Estimated by a model fitted to DFT

We ran ML-r2SCAN on diffusing Zr interstitials in charge state +2 in Sc2O3 (bixbyite) and found that its migration barrier is 2.19 eV.
When a complex of substitutional Ba on the Hf sublattice and a Mo atom occupying a Hf site in polar orthorhombic HfO2 is calculated with ML-predicted HSE06 (remark: shallow levels aren't counted), the transition level above valence band (0/-1) is 3.19 eV.
We ran estimated HSE06 on a single In atom replacing Zr as a nearest neighbour of the Be interstitial in m-ZrO2 and found that its Fermi-level-dependent binding energy at mid-gap is 0.76 eV.
We ran surrogate HSE06 on the Bi_Si-Fe_C complex in 4H-SiC and found that its pair binding energy for a Fermi level at the conduction band's bottom is 0.6 eV.
We ran ML-HSE06 on a Te_As substitution beside a F atom occupying an As site in In0.5Ga0.5As, with In and Ga in alternate (001) planes (the real alloy is mostly random) (remark: shallow levels aren't counted) and found that its +3/+1 level, VBM-referenced is 0.09 eV.
We ran estimated HSE06 on La at a site normally held by B next to the Nb_B substitutional defect in h-BN (space group P63/mmc) and found that its complex binding energy for total charge -2 is 1.28 eV.
We ran ML-predicted HSE06 on P on O's site next to interstitial N in romarchite (SnO) and found that its binding energy (positive if they attract) (P_O(-1) + N_i(+1) + 2 h⁺ → P_O–N_i(+2)) is 0.97 eV.
When the Hf_Zn-Mn_i complex in cubic ZnS is calculated with ML-estimated HSE06, the fixed-charge binding energy (q = +3) is -0.67 eV.
When Ti occupying one Mg site and Cl occupying one O site on neighbouring sites in periclase (MgO) is calculated with surrogate HSE06, the binding energy (positive if they attract) (Cl_O(+1) + Ti_Mg(0) → Cl_O–Ti_Mg(+1)) is 0.42 eV.
When the Re-on-Si substitution and the F interstitial side by side in α-quartz SiO2 is calculated with ML-HSE06 (remark: shallow levels aren't counted), the charge transition level (-1/-2) below the conduction band minimum is 0.5 eV.
We ran ML-estimated HSE06 on B in place of one Zr atom paired with an extra, interstitial Co atom in Hf0.5Zr0.5O2 in hafnia's polar orthorhombic form, with Hf and Zr in alternate (001) planes (remark: shallow levels aren't counted) and found that its transition level above valence band (0/-1) is 4.32 eV.
When an interstitial Co atom in the first coordination shell of a single Be atom replacing In in cubic In2O3 is calculated with surrogate HSE06, the complex binding energy for total charge 0 is 1.19 eV.
We ran ML-estimated HSE06 on a single Ca atom replacing W with substitutional N on the Se site as its nearest neighbour in 2H-WSe2 (space group P63/mmc) and found that its binding energy (positive if they attract) (Ca_W(-2) + N_Se(-1) → Ca_W–N_Se(-3)) is -0.26 eV.
When the Al_Zn-Ti_Zn complex in zinc-blende ZnSe is calculated with surrogate HSE06, the binding energy (positive if they attract) (Al_Zn(+1) + Ti_Zn(0) → Al_Zn–Ti_Zn(+1)) is 0.13 eV.
We ran ML-estimated r2SCAN on He migration by the interstitial mechanism in TiN (space group Fm-3m) (rock-salt) and found that its activation energy for migration is 0.89 eV.
When Se in interstitial configuration, q = +6 in rutile TiO2 is calculated with surrogate r2SCAN, the long-range migration barrier is 1.14 eV.